Approximate values from a learned model for possibly hypothetical materials (not first-principles results)

At the ML-r²SCAN+rVV10 level, a (001)-oriented surface of ordered Zn$_{0.6}$Hg$_{0.4}$Se in #119 shows a surface energy of 0.41 J/m².

At the ML-r²SCAN level, Ta$_4$GeSbSe$_2$ in #10 shows a plasma frequency of 3.56 eV.

According to ML-HSE06 + spin-orbit coupling, a GaAs$_{0.9375}$Sb$_{0.0625}$/GaAs$_{0.5}$P$_{0.5}$ heterostructure grown on GaAs(001) (remark: this method failed a lab check) has an electron barrier from the first layer into the second of 0.32 eV.

According to ML-r²SCAN+rVV10, single-layer MoTe$_2$ contacted by Sc(0001) has a unrelaxed work of separation of 1.64 J/m².

At the ML-r²SCAN level, non-crystalline Ta$_{0.74}$Si$_{0.26}$O$_{1.58}$N$_{0.527}$ (remark: a learned potential made the glass) shows a predicted gap with tail states of 2.62 eV.

According to ML-r²SCAN+rVV10, non-crystalline 41TiO$_2$-34.8ZrO$_2$-13B$_2$O$_3$-11.2Sc$_2$O$_3$ (mol%) (remark: a learned potential made the glass) has a formation energy of -3.34 eV/atom.

According to ML-r²SCAN, Zr$_{15}$MnZn$_2$Ge$_{10}$ in #2 has a mean linear thermal expansion at 300 K of 9.0 ppm/K.

According to ML-r²SCAN, amorphous Ti53Zr25Al22 oxide (remark: a learned potential made the glass) has a static dielectric constant of 22.7.